Surrogate-model predictions

| Formula | Method | Remark | Work of separation [J/m²] |
|---|---|---|---|
| La2SiO5(100) (X1 oxyorthosilicate structure)–Ce(001) interface | ML-predicted r2SCAN+rVV10 | this method failed a lab check: a work of adhesion's change between two substrates | 1.2 |
| P-3m1 Nd2O2Se(0001) on R-3m CdCl2(0001) | ML-predicted r2SCAN+rVV10 | - | 0.5 |
| P4/mmm MnIr(110) on Fm-3m LiBr(110) | ML-predicted r2SCAN+rVV10 | this method failed a lab check: work of separation | 0.8 |
| orthorhombic SrSnO3(010) on a cubic perovskite KMgH3(100) substrate | ML-predicted r2SCAN+rVV10 | - | 1.2 |
| Pm-3m LaMg(111) on P63/mmc K3As(0001) | ML-predicted r2SCAN+rVV10 | this method failed a lab check: work of separation | 1.1 |
| orthorhombic TlAgTe(001) on a hexagonal perovskite Ba5Nb4O15(0001) substrate | ML-predicted r2SCAN+rVV10 | - | 0.5 |
| cubic CdTe(100) on a rhombohedral CuGaO2(01-12) substrate | ML-predicted r2SCAN+rVV10 | - | 0.4 |
| NaCl-type InTe(111) on a monoclinic Sr2Ru3O10(100) substrate | ML-predicted r2SCAN+rVV10 | - | 1.3 |
| tetragonal Nb4O5(100) on a cubic LaCd(110) substrate | ML-predicted r2SCAN+rVV10 | - | 2.6 |
| orthorhombic CaTi2O4(001) on a hexagonal BN(0001) substrate | ML-predicted r2SCAN+rVV10 | this method failed a lab check: work of separation | 0.8 |
| rhombohedral MoS2(0001) on a hexagonal MoSe2(0001) substrate | ML-predicted r2SCAN+rVV10 | - | 0.3 |
| hexagonal ScB2(10-11) on a cubic SrHg(100) substrate | ML-predicted r2SCAN+rVV10 | - | 1.7 |
| D03 LaMg3(100) on a face-centered cubic Au(100) substrate | ML-predicted r2SCAN+rVV10 | - | 3 |
| orthorhombic LaRhO3(001) on an orthorhombic CaZrO3(001) substrate | ML-predicted r2SCAN+rVV10 | - | 3.2 |
| CdI2-type PdTe2(0001) on a hexagonal La(0001) substrate | ML-predicted r2SCAN+rVV10 | - | 2.4 |
| cubic AuZn(111) on a cubic CeO2(111) substrate | ML-predicted r2SCAN+rVV10 | this method failed a lab check: work of separation | 1.4 |
| cubic Cu3TaSe4(110) on a B3 BeTe(110) substrate | ML-predicted r2SCAN+rVV10 | - | 0.6 |
| cubic Ir(100) on a hexagonal YB2(10-11) substrate | ML-predicted r2SCAN+rVV10 | - | 4.5 |
| trigonal HfTe2(0001) on an orthorhombic Ag2SO4(001) substrate | ML-predicted r2SCAN+rVV10 | this method failed a lab check: work of separation | 0.4 |
| cubic LaH2(111) on a hcp Er(0001) substrate | ML-predicted r2SCAN+rVV10 | - | 1.7 |
| hexagonal close-packed Os(10-11) on an α-B6O(01-12) substrate | ML-predicted r2SCAN+rVV10 | this method failed a lab check: work of separation | 4.1 |
| NbSi2(11−21) (C40 structure)–Ni(111) interface | ML-predicted r2SCAN+rVV10 | this method has passed no lab check, and failed one on pairs that react | 4.4 |
| hexagonal Ti2AlC(0001) on a cubic AlSb(111)A substrate | ML-predicted r2SCAN+rVV10 | this method failed a lab check: work of separation | 2.9 |
| α-Al(111) on a B2 NdZn(100) substrate | ML-predicted r2SCAN+rVV10 | - | 2.3 |
| cubic GaAs(110) on a rhombohedral KLaTe2(11-20) substrate | ML-predicted r2SCAN+rVV10 | - | 0.5 |
| orthorhombic Cu2SnTe3(101) on a B2 YbIn(100) substrate | ML-predicted r2SCAN+rVV10 | - | 1.5 |
| YAlO3(010) (orthorhombic perovskite structure)–Y(0001) interface | ML-predicted r2SCAN+rVV10 | this method failed a lab check: a work of adhesion's change between two substrates | 3.2 |
| hexagonal TaS2(0001) on a cubic Co2MnSi(110) substrate | ML-predicted r2SCAN+rVV10 | - | 1.5 |
| ZnGa2O4(001) (spinel structure)–Ce(001) interface | ML-predicted r2SCAN+rVV10 | this method failed a lab check: a work of adhesion's change between two substrates | 2.2 |
| P63/mmc Ti3SiC2(10-12) on I4/mmm TaNi2(001) | ML-predicted r2SCAN+rVV10 | - | 4.4 |
| cubic CoAl(110) on an antiferroelectric PbZrO3(001) substrate | ML-predicted r2SCAN+rVV10 | this method failed a lab check: work of separation | 1.4 |
| cubic Nb3Ge(100) on a hexagonal Dy(0001) substrate | ML-predicted r2SCAN+rVV10 | - | 3.2 |